Approximate values from a learned model for materials that may not exist (not first-principles results)

GaTa<sub>2</sub>C(0001) [P6<sub>3</sub>/mmc, no. 194] | an ML model of the study of adsorption in HSE06+D4 (starting from r²SCAN's structures) | E<sub>ads</sub>(F) from HSE06+D4 -2.4 eV
Sr<sub>3</sub>Ge<sub>2</sub>N<sub>2</sub>(2 0 -1) [P2<sub>1</sub>/m, no. 11] | ML-RPBE | energy of chlorine adsorption with the revised Perdew–Burke–Ernzerhof (RPBE) functional -2.5 eV
Zn<sub>3</sub>CuCa<sub>3</sub>(1 0 0) [C2/m, no. 12] | ML-RPBE | energy of hydrogen adsorption with the revised Perdew–Burke–Ernzerhof (RPBE) functional -0.3 eV
LuAP (AlLuO<sub>3</sub>), (1 2 1) surface | an ML model of the study of adsorption in HSE06+D4 (starting from r²SCAN's structures) | CO adsorption energy (HSE06+D4) -0.8 eV
Al<sub>4</sub>MoC<sub>3</sub>(11-20) [R3m, no. 160] | ML-RPBE | energy of chlorine adsorption with the revised Perdew–Burke–Ernzerhof (RPBE) functional -1.8 eV
CaZr2ON2 [P4/nmm], (110) surface | ML-RPBE | adsorption energy of CO calculated with the RPBE functional -1.2 eV
Al<sub>2</sub>AsP<sub>3</sub>Pt<sub>3</sub>(0001) [P-6, no. 174] | ML-RPBE | energy of hydrogen adsorption with the revised Perdew–Burke–Ernzerhof (RPBE) functional -0.4 eV
AgSc<sub>2</sub>Sr(0 1 0) [Cmcm, no. 63] | an ML model of the study of adsorption in HSE06 (starting from r²SCAN's structures) | ΔE<sub>ads</sub>(OH) at the HSE06 level -2.2 eV
Ti<sub>2</sub>MoTa(1 0 0) [Amm2, no. 38] | an ML model of the study of adsorption in HSE06 (starting from r²SCAN's structures) | E<sub>ad</sub> of O using HSE06 -2.9 eV
FeLiH<sub>3</sub>(1 1 0) [Pm-3m, no. 221] | ML-r2SCAN | adsorption energy E<sub>ads</sub> of H at the r2SCAN level -0.2 eV
ScCo6P4 [P-6m2], (0001) surface | ML-r2SCAN | ΔE<sub>ads</sub>(NH<sub>3</sub>) at the r²SCAN level -1.4 eV
NbCaB3 [Cmcm], (010) surface | an ML model of the study of adsorption in HSE06 (starting from r²SCAN's structures) | ΔE<sub>ads</sub>(CO) at the HSE06 level -1.9 eV
Co<sub>5</sub>Ir(0 2 1) [Cmmm, no. 65] | an ML model of the study of adsorption in HSE06 (starting from r²SCAN's structures) | E<sub>ad</sub> of H using HSE06 -0.7 eV
Ca2TcCd [P63/mmc], (0001) surface | ML-RPBE | energy of nitrogen adsorption with the revised Perdew–Burke–Ernzerhof (RPBE) functional -0.7 eV
Au<sub>7</sub>Li<sub>5</sub>(0 0 1) [C2/m, no. 12] | ML-r2SCAN | adsorption energy E<sub>ads</sub> of H at the r2SCAN level -0.1 eV
Pd4Cd [I4/m], (110) surface | ML-r2SCAN | adsorption energy E<sub>ads</sub> of H at the r2SCAN level -0.6 eV
Cu<sub>4</sub>Ge(1 2 1) [I4/m, no. 87] | an ML model of the study of adsorption in HSE06+D4 (starting from r²SCAN's structures) | OH adsorption energy (HSE06+D4) 0.1 eV
SnZr<sub>2</sub>C(30-31) [P6<sub>3</sub>/mmc, no. 194] | an ML model of the study of adsorption in HSE06 (starting from r²SCAN's structures) | E<sub>ad</sub> of H using HSE06 -0.8 eV
Y<sub>2</sub>CN(0 0 1) [P4/mmm, no. 123] | ML-BEEF-vdW, on RPBE's structures | adsorption energy ΔE<sub>ads</sub> of OH calculated with the BEEF-vdW functional -1.6 eV
NbNi4Rh [F-43m], (111) surface | an ML model of the study of adsorption in HSE06 (starting from r²SCAN's structures) | E<sub>ad</sub> of H using HSE06 -0.9 eV
AgVIr2 [Cm], (021) surface | an ML model of the study of adsorption in HSE06 (starting from r²SCAN's structures) | E<sub>ad</sub> of H using HSE06 -0.8 eV
Ta<sub>6</sub>CsGe<sub>8</sub>(01-11) [P-3, no. 147] | an ML model of the study of adsorption in HSE06 (starting from r²SCAN+rVV10's structures) | ΔE<sub>ads</sub>(CO) at the HSE06 level -1.7 eV
VSr<sub>2</sub>O<sub>4</sub>(1 0 1) [I4/mmm, no. 139] | ML-RPBE | adsorption energy of OH calculated with the RPBE functional -1.1 eV
SnSb<sub>6</sub>(02-21) [R-3m, no. 166] | ML-RPBE | energy of hydrogen adsorption with the revised Perdew–Burke–Ernzerhof (RPBE) functional 0.3 eV
Be<sub>4</sub>Cu<sub>2</sub>SiIr(1 1 1) [Fm-3m, no. 225] | an ML model of the study of adsorption in HSE06+D4 (starting from r²SCAN's structures) | E<sub>ads</sub>(H) from HSE06+D4 -0.5 eV
SnCoTe(2 0 1) [P2<sub>1</sub>, no. 4] | an ML model of the study of adsorption in HSE06+D4 (starting from r²SCAN's structures) | E<sub>ads</sub>(S) from HSE06+D4 -0.7 eV
WHfC(0 0 1) [P4/nmm, no. 129] | an ML model of the study of adsorption in HSE06 (starting from r²SCAN's structures) | E<sub>ad</sub> of O using HSE06 0.1 eV
AuPd<sub>2</sub>Hf<sub>2</sub>(1 3 1) [Cmcm, no. 63] | ML-RPBE | energy of oxygen adsorption with the revised Perdew–Burke–Ernzerhof (RPBE) functional -2.0 eV
Nb<sub>6</sub>PdSi<sub>4</sub>(20-21) [P-6m2, no. 187] | an ML model of the study of adsorption in HSE06+D4 (starting from r²SCAN's structures) | CO adsorption energy (HSE06+D4) -2.9 eV
ScTi9N9 [P-1], (001) surface | ML-RPBE | energy of nitrogen adsorption with the revised Perdew–Burke–Ernzerhof (RPBE) functional -1.6 eV
RuCoSb<sub>6</sub>(4 0 -1) [C2/m, no. 12] | ML-RPBE | adsorption energy of OH calculated with the RPBE functional 0.1 eV
MnRh3 [Immm], (001) surface | ML-r2SCAN | ΔE<sub>ads</sub>(H<sub>2</sub>O) at the r²SCAN level -0.5 eV